## C5H11O (space group P21/c)
ML-r2SCAN+rVV10 shifted to the HSE06 gap results
Abbe number: 79

## Fe8Cu3Au3 (space group C2/m)
ML-r2SCAN meta-GGA results
stiffness matrix element C13: 107 GPa

## P10Sn7Sr (space group P1)
ML-r2SCAN meta-GGA results
energy difference between the first and second conduction bands: 0.3 eV

## P2Pd3S8 (space group P-3m1)
ML-r2SCAN and r2SCAN+rVV10 results
refractive index n: 2.5

## interface of AlAsSb (Sb content 93.75%) with InAlP (In content 25%), (001) orientation, at the in-plane lattice constant of InP
ML-HSE06 + spin-orbit coupling results
estimated Eg(first layer): 1.1 eV

## CeIn3 (space group Cmcm)
ML-r2SCAN meta-GGA results
ε″ (interband, 0.5 eV): 76

## orthorhombic Sr3P4 (110)/hexagonal AlN (11-20) interface
ML-r2SCAN+rVV10 results
shortest nearest-neighbor distance across the interface: 2.4 Å

## Mn2Al2O5 (space group P21/c)
ML-r2SCAN meta-GGA results
shear-wave speed cs: 3.7 km/s